- Ni$_2$FeTi$_3$(AsO$_4$)$_6$ (space group R3): ML-r2SCAN+U shifted to the HSE06 gap linear absorption coefficient (direct transitions, 589 nm) 0.1 per μm
- RbSc$_2$AgS$_4$ (space group Cmcm): ML-r2SCAN+rVV10 shifted to the HSE06 gap linear absorption coefficient (direct transitions, 589 nm) 0.1 per μm
- KAgSeO$_4$ (space group P31c): ML-r2SCAN shifted to the HSE06 gap linear absorption coefficient (direct transitions, 589 nm) 0.0 per μm
- Bi$_6$Mo$_4$W$_2$O$_{21}$ (space group P2$_1$/m): ML-r2SCAN shifted to the HSE06 gap linear absorption coefficient (direct transitions, 589 nm) 5.0 per μm